Hg2SbTe2Se [Cmc21, orthorhombic]
functional: ML-HSE06+D3
predicted Eg^dir: 0.61 eV

LaAcS3 [Pnma, orthorhombic]
functional: ML-DFT-r2SCAN
gravimetric heat capacity at constant volume (298 K): 0.261 kJ/(kg K)